Surrogate-model predictions for real and hypothetical materials:

* SrRh2Ge2As2 (R-3m): ML-HSE06 hybrid DFT estimated band gap 0.00 eV
* C15H18ClVO4S (P21): ML-HSE06 hybrid DFT estimated band gap 3.49 eV
* TiTe2 (P63mc): ML-HSE06 hybrid DFT estimated band gap 0.00 eV
* NaYP2S6 (C2): ML-HSE06 hybrid DFT estimated band gap 3.61 eV
* Ti3B2P2O9(HPO4)(OH)2 (C2): ML-HSE06 hybrid DFT estimated band gap 3.85 eV
* TlCaF5 (C2/c): ML-HSE06 hybrid DFT estimated band gap 5.07 eV
* Tb3FeBS7 (Pnma): ML-HSE06 hybrid DFT (remark: 4f levels left out) estimated band gap 2.31 eV
* Li2HgSiSe4 (C2/m): ML-HSE06+D3 estimated band gap 2.43 eV
* Ba2Ag8Se7 (Pmn21): ML-HSE06 hybrid DFT estimated band gap 1.02 eV
* CeZr2O6 (P42/mnm): ML-HSE06 hybrid DFT estimated band gap 3.90 eV
* LiHg2Ni4AlO8 (P2/m): ML-HSE06 hybrid DFT estimated band gap 2.00 eV
* Rb8I2BrClO2 (I4mm): ML-HSE06 hybrid DFT estimated band gap 2.27 eV
* Pb2CrF7 (P21/c): ML-HSE06 hybrid DFT estimated band gap 5.08 eV
* NpCuSI2 (P4/nmm): ML-HSE06+D3 estimated band gap 1.91 eV
* MgNi2Al3 (P4/mmm): ML-HSE06 hybrid DFT estimated band gap 0.00 eV
* O5H9P9 (P-1): ML-HSE06 hybrid DFT estimated band gap 3.52 eV
* NaLi2Ga3Sb2Te2Br2 (P222): ML-HSE06 hybrid DFT estimated band gap 1.46 eV
* Cs7Na7Li7Te3As8 (P2/c): ML-HSE06 hybrid DFT estimated band gap 0.25 eV
* Li2CdSiTe4 (Pca21): ML-HSE06 hybrid DFT estimated band gap 2.33 eV
* Li3TaO4 (Pnma): ML-HSE06 hybrid DFT estimated band gap 6.87 eV
* PbPuTiO6 (P-31c): ML-HSE06 hybrid DFT estimated band gap 2.37 eV
* ZnSn2As2 (R-3m): ML-HSE06 hybrid DFT estimated band gap 0.00 eV
* Ag5Sb10Se13O12 (C2): ML-HSE06 hybrid DFT estimated band gap 0.00 eV
* Sn3Ru3Si2P (P-62m): ML-HSE06 hybrid DFT estimated band gap 0.00 eV